Neither calculated nor measured, every value below is a machine-learned model's estimate of what the named method would find. Some random noise has been added.

Here the bulk-to-interface segregation energy for the Na_i defect sitting between the HfNi2Si2 film and the Si(111) surface (remark: an idealized interface) is given by ML-estimated r2SCAN as -1.90 eV.
ML-estimated r2SCAN energy of segregation (dopant at the optimal interface site minus dopant in the semiconductor) for Be on the Ge sublattice at the interface of C49-TiSi2 (C49) on Ge(110) (remark: an idealized interface): -0.5 eV.
ML-estimated r2SCAN puts the interface segregation energy for an interface between CaGe and Si(110) containing a single Al atom replacing Si (remark: an idealized interface) at -0.93 eV.
Note that the ML-estimated r2SCAN minimum segregation energy (interface minus semiconductor interior, at the most favourable site) for H at an interstitial site at the Ge(110) face beneath a layer of TiSi2 (C54) (remark: an idealized interface) is about -0.69 eV.
In the case of an interstitial Ni atom at an interface site in the Gd/Si(001) stack (remark: an idealized interface), the bulk-to-interface transfer energy (dopant energy at the best interface site minus that in the semiconductor) from ML-estimated r2SCAN is -2.3 eV.
As for C on the Si sublattice at the interface that Si(111) forms with IrGa (relaxed from COD 1523837) (remark: an idealized interface), the segregation energy (energy change on moving the dopant from inside the semiconductor to its most stable interface site) with ML-estimated r2SCAN comes out at -0.71 eV.
Estimated solute segregation energy (energy with the dopant at its preferred interface site less that with it in the semiconductor) for one Sb atom in place of a host Si atom in the interfacial region of amorphous Ti0.8B0.2O1.63N0.18/SiGe(001) (remark: an idealized interface; a learned potential made the glass) (ML-estimated r2SCAN): -0.5 eV.
Note on Bi substituting for Si at the boundary between Si(001) and a film of amorphous Ta0.6Si0.4O2.3 (remark: an idealized interface; a learned potential made the glass): segregation energy (best interface site versus semiconductor bulk, negative values favour pile-up) with ML-estimated r2SCAN is -0.1 eV.
This section concerns substitutional C at the boundary between Si(111) and a film of ScPt3 (remark: an idealized interface), whose minimum segregation energy (interface minus semiconductor interior, at the most favourable site) in ML-estimated r2SCAN is -0.47 eV.
Note on amorphous Hf0.9Si0.1O1.45N0.36 on SiGe(001) with one Li atom in an interstitial position at the interface (remark: an idealized interface; a learned potential made the glass): dopant segregation energy (positive if the dopant prefers the semiconductor interior to every interface site) with ML-estimated r2SCAN is -2.1 eV.
[ML-estimated r2SCAN] The segregation energy per atom (most stable interface position minus a position inside the semiconductor) for Pt on Ge(001) with an extra Ru atom between lattice sites at the interface (remark: an idealized interface) is -1.9 eV.
With exchange and correlation described by ML-estimated r2SCAN, the best-site segregation energy (interface minus semiconductor interior) for an interstitial H atom at the interface of NbPtSi on Si(001) (remark: an idealized interface) is about -0.9 eV.
We report the ML-estimated r2SCAN segregation energy (minimum dopant energy over interface sites minus its energy within the semiconductor) for interstitial O at the interface that Si(111) forms with Pb (remark: an idealized interface) as about -0.7 eV.
With the ML-estimated r2SCAN functional, the best-site segregation energy for Nb at an interstitial site located at the SiGe(001)/RhO2 boundary (remark: an idealized interface) works out to about -3.47 eV.
The ML-estimated r2SCAN functional places the segregation energy per atom (most stable interface position minus a position inside the semiconductor) for N at an interstitial site at the interface that Si(111) forms with Cu (remark: an idealized interface) at -1.2 eV.
The table lists the ML-estimated r2SCAN dopant segregation energy for an extra Hf atom between lattice sites placed at the RhO2-on-SiGe(001) interface (remark: an idealized interface) as about -3.7 eV.
Here the segregation energy (dopant energy at the best interface site minus that inside the semiconductor) for a single Bi atom replacing Si at the plane of contact between Sc (hcp) and Si(001) (remark: an idealized interface) is given by ML-estimated r2SCAN as about -1.26 eV.
Based on ML-estimated r2SCAN, the segregation energy per atom (most stable interface position minus a position inside the semiconductor) for amorphous Y0.8Al0.2O1.5 on Si(001) with an extra F atom between lattice sites at the interface (remark: an idealized interface; a learned potential made the glass) is estimated at -2.0 eV.
